# ML estimates for real and hypothetical materials

When a Ba₈Sb₄H₂O(101) slab (I4/mmm) is calculated with ML-r2SCAN+rVV10, the tensile surface stress averaged over directions is 0.29 N/m.